* Ag2Mn(ClO4)F3 [P2_1/c]: ML-r2SCAN+U distance to the next valence band of its spin 0.004 eV
* glassy Si0.431C0.569:H (35 at.% H, density 1.987 g/cm³): ML-r2SCAN+rVV10 (remark: a learned potential made the glass; the potential biases the coordination) mean coordination 3.9
* La5YSb6 [Cmmm]: ML-r²SCAN Debye temperature 239 K
* Sr2ScAsO6 [Fm-3m]: ML-r²SCAN electron density of states mass 1.18 m_e